According to ML-r²SCAN+rVV10, a film of Na(110) on MgF2(100) (remark: this method failed a lab check) has a work of separation (WoS) of 0.28 J/m2.

At the ML-DFT (r2SCAN) level, intermetallic Ba2Sn (space group Fm-3m, #225) (temperature: 300) shows an isotropic average of the lattice thermal conductivity tensor at 300 K without isotopic disorder (phonon Boltzmann equation, r2SCAN meta-GGA) of 2.35 W/(m·K).

According to ML-hybrid DFT (HSE06), Hf4LaO18Pb4SbTi (space group P63/mcm, #193) (remark: without LO-TO splitting) has a maximum zone-center phonon frequency (no LO-TO splitting) of 827 1/cm.

At the ML-hybrid DFT (HSE06) level, a (20-21)-oriented surface of calcium hafnium nitride (CaHfN2) (space group P-6, #174) (from the bulk band edges) shows an ionisation energy of 3.67 eV.

According to ML-DFT (r2SCAN), Hf15O32Si (space group P1, #1) (remark: without LO-TO splitting) has a maximum zone-center phonon frequency (no LO-TO splitting) of 831 1/cm.

According to ML-DFT (r2SCAN), calcium gallium silicide (CaGa5Si3) (space group P21/m, #11) has a shear elastic modulus of 38.7 GPa.

According to an ML model of a dielectric-dependent hybrid with spin–orbit coupling, the β-Al0.5In0.25Ga1.25O3/β-Ga1.25Al0.75O3 heterojunction, coherently strained to (−201)-oriented β-Al0.25In0.25Ga1.5O3 (remark: this method failed a lab check) has a conduction band discontinuity ΔEc (positive if higher in β-Al0.75Ga1.25O3) of 0.25 eV.

According to ML-DFT (r2SCAN), the (110) surface of LuRh4Ti (space group F-43m) has an E_surf of 1.99 J/m2.

At the ML-DFT (r2SCAN) level, the (110) surface of Zr8BeB7Bi4 (space group P4/mnc) shows an E_surf of 0.95 J/m2.

According to ML-r²SCAN+rVV10, amorphous Sb47Te36Ge17 (remark: a learned potential made the glass) has an energy of formation ΔEf of 0.08 eV/atom.

According to ML-DFT (r2SCAN), CeO15Si4Sn5 (space group P1, #1) has a shear elastic modulus of 27.5 GPa.

At the ML-DFT (r2SCAN) level, Fe71Co16B13 glass (remark: a learned potential made the glass) shows a density (d) of 7.64 g/cc.

At the ML-hybrid DFT (HSE06) level, Bi2S2Te (space group P3m1, #156) shows an estimated VBM–CBM gap of 1.21 eV.

At the ML-hybrid DFT (HSE06) level, barium silver gallium oxide (BaAg2GaO4) (space group I222, #23) shows an estimated VBM–CBM gap of 0.00 eV.

According to ML-DFT (r2SCAN), the (10-14) surface of CaHfO3 (space group R-3) (from the bulk band edges) has an ionisation energy of 6.98 eV.

At the ML-r²SCAN+rVV10 level, BaSnO3(110) with a PbI2(0001) overlayer (remark: this method failed a lab check) shows a work of interfacial separation of 0.30 J/m2.

At the ML-r²SCAN+U level, scandium silver nickel fluoride (ScAgNiF6) (space group P-31c, #163) shows a formation energy of -2.89 eV/atom.

According to ML-r²SCAN with HSE06 band edges, an O_P center in cerium iron phosphide (CeFe4P12) (space group Im-3, #204) (in the growth regime where the defect forms most readily) (remark: further charges may be stable) has a formation energy with the Fermi level at midgap of 3.07 eV.

According to ML-r²SCAN+rVV10 with HSE06 band edges, an InGaO3(11-20)/Ba3SiO5(112) heterostructure has a valence band discontinuity ΔEv (positive if higher in InGaO3) of -1.72 eV.

According to ML-DFT (r2SCAN), intermetallic Mg3Y12Sc (space group P4/mmm, #123) has a B0 of 39.8 GPa.

According to ML-DFT (r2SCAN), amorphous SiO2-MgO-Ta2O5 (37.2 mol% MgO and 6.4 mol% Ta2O5, balance SiO2) (remark: a learned potential made the glass) has a per-atom formation energy of -2.93 eV/atom.

At the ML-DD-RSH-CAM level, a Mg_S center in magnesium titanium sulfide (Mg2TiS4) (space group Imma, #74) (remark: further charges may be stable) shows a (0/+) level relative to the valence band maximum of 1.95 eV.

At the ML-r²SCAN with HSE06 band edges level, In/6H-SiC(000-1) (remark: this method failed a lab check) shows an n-SBH of 2.40 eV.

At the ML-r²SCAN+rVV10 with HSE06 band edges level, the WSi2(110)/single-layer ZrS3 junction (remark: this method failed a lab check) shows an n-SBH of 0.10 eV.

At the ML-DFT (r2SCAN) level, intermetallic Li5In25Ag2Pt3 (space group C2/m, #12) shows a B0 of 54 GPa.

According to ML-DFT (r2SCAN), amorphous Sb16Zn14Se70 (remark: a learned potential made the glass) has a static dielectric constant ε0 of 17.2.

At the ML-r²SCAN with HSE06 band edges level, Nb5Te4/ZnO(0001) (remark: this method failed a lab check) shows an n-SBH of -0.73 eV.

According to ML-DFT (r2SCAN), intermetallic Y2In3FePd10 (space group P21/c, #14) has a formation energy of -0.63 eV/atom.

According to an ML model of a dielectric-dependent hybrid with spin–orbit coupling, the β-Al1.5In0.25Ga0.25O3/β-Ga0.75Al1.25O3 heterojunction, coherently strained to (−201)-oriented β-Al0.5Ga1.5O3 (remark: this method failed a lab check) has a conduction band discontinuity ΔEc (positive if higher in β-Al1.25Ga0.75O3) of 0.04 eV.

According to ML-DFT (r2SCAN), Fe3Al (space group Pm-3m) has an orientation-averaged linear expansion coefficient α(300 K) of 10.9 10⁻⁶/K.

At the ML-DFT (r2SCAN) level, CaCo2Ge2O8 (space group P-3) shows a clamped-ion dielectric permittivity ε(∞) of 3.54.

According to ML-r²SCAN with HSE06 band edges, a H_i center in yttrium tungsten nitride (YWN3) (space group C2/c, #15) (remark: further charges may be stable) has a (0/+) level relative to the valence band maximum of 2.72 eV.